ML-r2SCAN+rVV10 with HSE06 band edges gives P4/mmm TiAl(101) on P213 OsSi(100) (remark: this method failed a lab check) an electron injection barrier of 0.7 eV.